Approximate values from a learned model for possibly hypothetical materials (not simulated directly).

formula	symmetry	system	functional	remark	result
Y2MnFe2	Immm	-	ML-r2SCAN	-	Drude plasma energy ħΩ_p 2.30 eV
Al₃In₈As₂₁Pd₂₄	Pm, #6	(1 0 1) face	ML-r2SCAN	-	surface formation energy 0.80 J/m²
Cs₃NdSb₂O₆	P3̄m1, #164	(101̄0) face	ML-r2SCAN	4f levels left out	ionization potential 3.81 eV
Au₃AsS₃	R3c, #161	-	ML-HSE06	-	ε∞ 7.71